Estimated by a model fitted to DFT

- Im-3m Fe(100) on Pm-3m SrMg(100): ML-r2SCAN+rVV10 W_sep 2.72 J/m2
- CdCl₂(0001) with a Nb₃Te(111) overlayer: ML-r2SCAN+rVV10 (remark: this method failed a lab check: work of separation) W_sep 0.66 J/m2
- MgAg(110) with a TaNi₂(001) overlayer: ML-r2SCAN+rVV10 W_sep 3.13 J/m2
- Pnma PtGe(101) on P6/mmm YSi2(10-11): ML-r2SCAN+rVV10 W_sep 2.16 J/m2
- PbS(100) with a FePt(001) overlayer: ML-r2SCAN+rVV10 (remark: this method failed a lab check: work of separation) W_sep 2.26 J/m2
- K₂S(110) with a CaCl₂(010) overlayer: ML-r2SCAN+rVV10 W_sep 0.56 J/m2
- NiAs(10-10) with a ZrSi₂(010) overlayer: ML-r2SCAN+rVV10 W_sep 2.76 J/m2
- AlN(10-10) with a Ti₃B₄(001) overlayer: ML-r2SCAN+rVV10 (remark: this method failed a lab check: work of separation) W_sep 2.45 J/m2
- Ta₂N(11-2-1) with a TiSi(001) overlayer: ML-r2SCAN+rVV10 W_sep 3.35 J/m2
- Pm-3m NbIr3(100) on P-31m PbSb2O6(10-12): ML-r2SCAN+rVV10 (remark: this method failed a lab check: work of separation) W_sep 3.24 J/m2
- Mg(0001) on ZrO2(−111) (baddeleyite structure): ML-r2SCAN+rVV10 (remark: this method failed a lab check: a work of adhesion's change between two substrates) W_sep 0.99 J/m2
- SrMg₂As₂(0001) with a Pd₄S(100) overlayer: ML-r2SCAN+rVV10 (remark: this method failed a lab check: work of separation) W_sep 2.12 J/m2
- CuInO₂(11-20) with a Mg₂SiO₄(101) overlayer: ML-r2SCAN+rVV10 W_sep 2.04 J/m2
- I41/amd CaCrO4(110) on Fm-3m Be2C(111): ML-r2SCAN+rVV10 W_sep 1.17 J/m2
- CuAl₂(101) with a Sc₅Ge₃(10-11) overlayer: ML-r2SCAN+rVV10 W_sep 2.59 J/m2
- MgB₂(10-10) with a VB(010) overlayer: ML-r2SCAN+rVV10 W_sep 7.48 J/m2
- Mg₂Ge(110) with a LaRhO₃(100) overlayer: ML-r2SCAN+rVV10 W_sep 2.49 J/m2
- CaF₂(111) with a CdCl₂(0001) overlayer: ML-r2SCAN+rVV10 W_sep 0.28 J/m2
- Cu₂ZnSiTe₄(001) with a SiSe₂(010) overlayer: ML-r2SCAN+rVV10 W_sep 0.45 J/m2
- Ba₂TiO₄(10-1) with a RbErO₂(10-14) overlayer: ML-r2SCAN+rVV10 W_sep 0.95 J/m2
- Co₂Si(001) with a LaZn(111) overlayer: ML-r2SCAN+rVV10 W_sep 3.01 J/m2
- Pnma MoGe2(101) on F-43m CdS(110): ML-r2SCAN+rVV10 (remark: this method failed a lab check: work of separation) W_sep 1.22 J/m2
- Sr₂Nb₂O₇(010) with a Pb₂O₃(100) overlayer: ML-r2SCAN+rVV10 W_sep 0.96 J/m2
- PtSi(011) with a TaRu(101) overlayer: ML-r2SCAN+rVV10 W_sep 3.45 J/m2
- Pb₂ZrTiO₆(110) [perovskite (100)] with a Pb₂OClF(010) overlayer: ML-r2SCAN+rVV10 W_sep 0.61 J/m2
- Ti(0001) on VN(001) (rock salt structure): ML-r2SCAN+rVV10 (remark: this method has passed no lab check, and failed one on pairs that react) W_sep 3.91 J/m2
- NaLuS₂(10-14) with a cubic ZnS(110) overlayer: ML-r2SCAN+rVV10 W_sep 0.72 J/m2
- Mg₂Ge(111) with a ZrTe₂(0001) overlayer: ML-r2SCAN+rVV10 (remark: this method failed a lab check: work of separation) W_sep 0.64 J/m2
- BaCO₃(101) with an YGe(001) overlayer: ML-r2SCAN+rVV10 (remark: this method failed a lab check: work of separation) W_sep 0.91 J/m2
- NbIr(110) with a ScNi₂(111) overlayer: ML-r2SCAN+rVV10 W_sep 4.65 J/m2
- Fm-3m Au(100) on P42/nmc Zn3P2(001): ML-r2SCAN+rVV10 (remark: this method failed a lab check: work of separation) W_sep 1.39 J/m2
- V₃Si(110) with a Cu(111) overlayer: ML-r2SCAN+rVV10 W_sep 3.95 J/m2